Rough figures, taken from calculations and perturbed at random

Q: What does approximate HSE06 give for the (Nb_Hf + Mg_Hf) complex in monoclinic hafnia (remark: the host may rearrange around Mg_Hf–Nb_Hf(+1))?
A: The association energy (Mg_Hf (q = 0) + Nb_Hf (q = +1) -> (Mg_Hf–Nb_Hf) (q = +1), > 0 is attractive) is -0.28 eV.

Q: What does approximate HSE06 give for the (V_Ge + N_Ge) complex in diamond-cubic germanium?
A: The association energy (N_Ge (q = +1) + V_Ge (q = -1) -> (N_Ge–V_Ge) (q = 0), > 0 is attractive) is 2.19 eV.

Task: estimate the approximate HSE06 result for K migration by the interstitial mechanism in InGaZnO4 in P2/m (ordered crystalline, charge +1) (remark: r2SCAN's barrier changed by -0.36 eV from the smaller supercell to the larger, so it may not be converged in the cell's size; In r2SCAN a form with the displaced host atom further from the guest, or the host further rearranged, lies up to 0.2 eV below the lowest compact form).
Answer: ΔE_m ([0 1 0] direction) 0.95 eV

Task: estimate the approximate HSE06 result for a H_i center in theta-aluminum oxide.
Answer: (-/+) level relative to the valence band maximum 4.29 eV

Q: What does approximate HSE06 give for the (F_i + Fe_Ga) complex in wurtzite gallium nitride in P6_3mc, No. 186 (remark: Fe_Ga–F_i can rearrange into a lower defect; F_i can rearrange into a lower defect)?
A: The association energy (Fermi energy at mid-gap, > 0 is attractive) is 0.48 eV.

Q: What does approximate HSE06 give for F on O's site next to Y on Ge's site in α-quartz GeO2 in P3121?
A: The (0/+) level relative to the valence band maximum is 1.17 eV.

Task: estimate the approximate HSE06 result for the (Na_i + Mg_Si) complex in α-quartz silica (remark: the host may rearrange around Mg_Si–Na_i(+2); the host may rearrange around Mg_Si(+1); a lower state of Mg_Si(+1) may be missing).
Answer: association energy (Mg_Si (q = +1) + Na_i (q = +1) -> (Mg_Si–Na_i) (q = +2), > 0 is attractive) 0.5 eV

Task: estimate the approximate HSE06 result for the (Sn_Ga + Cu_Ga) complex in cubic gallium arsenide.
Answer: association energy (Cu_Ga (q = -1) + Sn_Ga (q = +1) -> (Cu_Ga–Sn_Ga) (q = 0), > 0 is attractive) 0.29 eV

Task: estimate the approximate HSE06 result for the (Si_B + Al_B) complex in h-boron nitride.
Answer: association energy (Al_B (q = 0) + Si_B (q = 0) -> (Al_B–Si_B) (q = 0), > 0 is attractive) 0.15 eV

Q: What does approximate HSE06 give for the (V_Si + Sc_Si) complex in 4H-silicon carbide in P6_3mc, No. 186 (remark: Sc_Si–v_Si(-2) can rearrange into a lower defect; Sc_Si–v_Si(-3) can rearrange into a lower defect; Sc_Si–v_Si can rearrange into a lower defect)?
A: The (3-/2-) level relative to the valence band maximum is 2 eV.

Task: estimate the approximate HSE06 result for the (Zn_Si + C_Si) complex in c-silicon.
Answer: association energy (C_Si (q = 0) + Zn_Si (q = 0) -> (C_Si–Zn_Si) (q = 0), > 0 is attractive) 1.07 eV

Q: What does approximate HSE06 give for the (Sr_La + Hf_La) complex in hexagonal lanthana in P-3m1, No. 164?
A: The association energy (Hf_La (q = +1) + Sr_La (q = -1) -> (Hf_La–Sr_La) (q = 0), > 0 is attractive) is 0.04 eV.